Approximate values: calculated results with some random noise added.

The approximate dielectric-dependent hybrid + spin-orbit coupling E_v(Ba0.5Sr0.5Zr0.25Ti0.75O3) - E_v(PbTiO3) for the Ba0.5Sr0.5Zr0.25Ti0.75O3–PbTiO3 heterointerface, (001) orientation, at the in-plane lattice constant of SrTiO3 is about -1.14 eV.
For the ZnxMg1−xS (x = 0.1875)–Zn0.375Mg0.625S0.875Se0.125 heterointerface, (001) orientation, at the in-plane lattice constant of GaAs, approximate HSE06 + spin-orbit coupling gives the E_v(Zn0.1875Mg0.8125S) - E_v(Zn0.375Mg0.625S0.875Se0.125) as -0.5 eV.
We consider In0.75Ga0.25P/GaAs on GaAs(110), for which the approximate HSE06 + spin-orbit coupling E_v(In0.75Ga0.25P) - E_v(GaAs) is -0.24 eV.
For the Ge–Si heterointerface, (001) orientation, at the in-plane lattice constant of Si0.09375Ge0.90625, the approximate HSE06 + spin-orbit coupling E_v(Ge) - E_v(Si) is 0.64 eV.
We report the approximate HSE06 + spin-orbit coupling E_v(Al0.625Ga0.375Sb) - E_v(InAs0.875Sb0.125) for the AlxGa1−xSb (x = 0.625)–InAs1−xSbx (x = 0.125) heterointerface, (001) orientation, at the in-plane lattice constant of GaAs0.125Sb0.875 as about 0.24 eV.
Modelling the Ge–Si0.34375Ge0.59375Sn0.0625 heterointerface, (001) orientation, at the in-plane lattice constant of Ge with approximate HSE06 + spin-orbit coupling, one finds that the E_v(Ge) - E_v(Si0.34375Ge0.59375Sn0.0625) is about 0.27 eV.
Approximate HSE06 + spin-orbit coupling | Si0.375Ge0.625/Ge on Si0.25Ge0.75(001) | E_v(Si0.375Ge0.625) - E_v(Ge) | -0.02 eV
Approximate HSE06 + spin-orbit coupling puts the E_v(Ge) - E_v(Zn0.625Cd0.375S0.375Se0.625) for the Ge–Zn0.625Cd0.375S0.375Se0.625 heterointerface, (110) orientation, at the in-plane lattice constant of GaAs at 1.32 eV.
Turning to the InxGa1−xP (x = 0.75)–In0.125Al0.8125Ga0.0625As0.375P0.625 heterointerface, (001) orientation, at the in-plane lattice constant of GaAs, the approximate HSE06 + spin-orbit coupling E_v(In0.75Ga0.25P) - E_v(In0.125Al0.8125Ga0.0625As0.375P0.625) amounts to 0.28 eV.
Approximate HSE06 + spin-orbit coupling E_v(Al0.875Ga0.125As0.5625P0.4375) - E_v(Ge) for the Al0.875Ga0.125As0.5625P0.4375–Ge heterointerface, (110) orientation, at the in-plane lattice constant of GaAs: about -1.11 eV.
The approximate HSE06 + spin-orbit coupling E_v(AlAs) - E_v(In0.5Al0.5As0.6875P0.3125) for the AlAs–In0.5Al0.5As0.6875P0.3125 heterointerface, (001) orientation, at the in-plane lattice constant of GaAs is about -0.3 eV.
The approximate HSE06 + spin-orbit coupling E_v(GaN) - E_v(In0.125Al0.5Ga0.375N) for the GaN–In0.125Al0.5Ga0.375N heterointerface, (0001) orientation, at the in-plane lattice constant of GaN (remark: this method failed a lab check: barrier for holes) is about 0.2 eV.
The short answer is that the approximate HSE06 + spin-orbit coupling E_v(Al0.1875Ga0.8125As) - E_v(GaAs0.1875P0.8125) for the AlxGa1−xAs (x = 0.1875)–GaAs1−xPx (x = 0.8125) heterointerface, (001) orientation, at the in-plane lattice constant of AlP0.8125Sb0.1875 is 0.1 eV.
For InAs/AlAs0.125Sb0.875 on GaSb(001), the approximate HSE06 + spin-orbit coupling E_v(InAs) - E_v(AlAs0.125Sb0.875) is -0.35 eV.
For ZnS0.4375Se0.5625/AlAs0.4375P0.3125Sb0.25 on Ge(110), we find the approximate HSE06 + spin-orbit coupling E_v(ZnS0.4375Se0.5625) - E_v(AlAs0.4375P0.3125Sb0.25) to be -0.9 eV.
The approximate HSE06 + spin-orbit coupling functional places the E_v(In0.1875Al0.8125As0.4375P0.5625) - E_v(In0.1875Al0.3125Ga0.5P) for In0.1875Al0.8125As0.4375P0.5625/In0.1875Al0.3125Ga0.5P on AlAs0.375P0.625(001) at 0.2 eV.
Note on the GaAs–Al0.6875Ga0.3125As0.875P0.125 heterointerface, (001) orientation, at the in-plane lattice constant of GaAs: E_v(GaAs) - E_v(Al0.6875Ga0.3125As0.875P0.125) with approximate HSE06 + spin-orbit coupling is 0.7 eV.
